Surrogate-model predictions

Formula & Functional & Remark & Work of separation [J/m²] \\
\hline
La(001) coating on TaC(001) & estimated r2SCAN+rVV10 & this method has passed no lab check, and failed one on pairs that react & 2.28 \\
Pm-3m NbIr3(110)/Pnma Pt2Ge3(100) stack & estimated r2SCAN+rVV10 & - & 4.26 \\
P-6m2 WC(11-20) on P63/mmc PtSb(10-10) & estimated r2SCAN+rVV10 & - & 2.1 \\
I4/mmm Y2BiO2(101) on Pm-3n V3Sb(110) & estimated r2SCAN+rVV10 & - & 2.86 \\
La(001) coating on CaZrO3(001) & estimated r2SCAN+rVV10 & this method failed a lab check: a work of adhesion's change between two substrates & 1.37 \\
Cu(111) coating on Mo5Si3(101) & estimated r2SCAN+rVV10 & this method has passed no lab check, and failed one on pairs that react & 3.43 \\
R-3m RbDyO2(10-14)/Fm-3m RbI(100) stack & estimated r2SCAN+rVV10 & - & 0.29 \\
Pa-3 PdSb2(111) on P-6m2 WC(10-10) & estimated r2SCAN+rVV10 & - & 2.41 \\